Rough figures, taken from calculations and perturbed at random.

Using approximate HSE, we find that the energy barrier for three-dimensional migration for S_i diffusion in bixbyite Y2O3 (q = -2) (remark: In r2SCAN a form with the displaced host atom further from the guest, or the host further rearranged, lies up to 1.1 eV below the lowest compact form) is about 1.7 eV.
Here the migration energy along [0 1 0] for As migration by the interstitial mechanism in InGaZnO4 (P2/m, ordered crystalline, charge +3) is given by approximate r²SCAN as about 0.87 eV.
Entry for Sn_i diffusion in monoclinic ZrO2 (q = 0): approximate HSE migration energy along [1 0 1] = about 2.14 eV.
Approximate HSE | H_i diffusion in α-quartz SiO2 (q = -1) | migration energy along [0 0 1] | 0.33 eV
Note that the approximate r²SCAN energy barrier for three-dimensional migration for Sn_i diffusion in garnet Y3Al5O12 (q = +2) is about 1.04 eV.
Next is K_i diffusion in rocksalt MgO (q = +1) (remark: The lowest form's or the saddle's largest moves, in the smaller cell and then in HSE06, add up to over 0.8 Å, so HSE06's value is less sure), where approximate r²SCAN puts the energy barrier for three-dimensional migration at about 1.0 eV.
The approximate r²SCAN value of the migration energy in the (0 0 1) plane for Ag_i diffusion in hexagonal La2O3 (q = +1) is about 0.43 eV.
Within the approximate HSE approximation, the energy barrier for three-dimensional migration for Sb migration by the interstitial mechanism in SrTiO3 (I4/mcm, tetragonal, charge +3) (remark: At the highest saddle the closed shell isn't the lowest electronic state) takes the value 2.15 eV.
At the approximate r²SCAN level, the energy barrier for three-dimensional migration for F_i diffusion in fcc Pt is about 1.0 eV.
Density functional theory with approximate HSE puts the energy barrier for three-dimensional migration for H migration by the interstitial mechanism in SiC (F-43m, 3C, charge +1) at about 0.66 eV.
Entry for Ge_i diffusion in zincblende BAs (q = 0): approximate r²SCAN energy barrier for three-dimensional migration = about 1.43 eV.
The approximate r²SCAN value of the migration energy in the (0 0 1) plane for Au_i diffusion in 4H-SiC (q = +1) is 1.27 eV.
